Machine-learning estimates, not calculations

| formula | space group | system | functional | remark | result |
|---|---|---|---|---|---|
| HfO2 | Pca21 | Ag on Hf's site next to interstitial N | surrogate hybrid DFT (HSE06) | shallow levels aren't counted | (0/2+) CTL above the VBM 1.39 eV |
| aluminum nitride (AlN) | - | vacancy–chlorine defect pair (V_N–Cl_i) | ML-estimated hybrid DFT (HSE06) | shallow levels aren't counted | (2−/1−) CTL above the VBM 5.11 eV |
| 4H-silicon carbide | - | oxygen–zinc defect pair (O_C–Zn_Si) | ML-hybrid DFT (HSE06) | shallow levels aren't counted | (0/1+) CTL above the VBM 0.04 eV |
| monoclinic zirconia | P21/c, no. 14 | iron–magnesium defect pair (Fe_Zr–Mg_Zr) | ML-predicted hybrid DFT (HSE06) | shallow levels aren't counted | (0/1+) CTL above the VBM 0.75 eV |
| monoclinic ordered Hf0.5Zr0.5O2 | Pc, no. 7 | phosphorus–antimony defect pair (P_Hf–Sb_Zr), modeled as an ordered alloy | ML-predicted hybrid DFT (HSE06) | shallow levels aren't counted | (0/2+) CTL above the VBM 3.73 eV |
| gallium nitride (GaN) | - | arsenic–tin defect pair (As_Ga–Sn_Ga) | ML-hybrid DFT (HSE06) | shallow levels aren't counted | (1+/3+) CTL above the VBM 1.97 eV |
| 2H-MoS2 | P63/mmc | N on S's site next to Sr on Mo's site | ML-predicted hybrid DFT (HSE06) | shallow levels aren't counted | acceptor ionization energy (1−/0) 0.31 eV |
| cadmium telluride (CdTe) | - | chlorine–rhenium defect pair (Cl_Te–Re_Cd) | ML-predicted hybrid DFT (HSE06) | shallow levels aren't counted | (0/1+) CTL above the VBM 1.31 eV |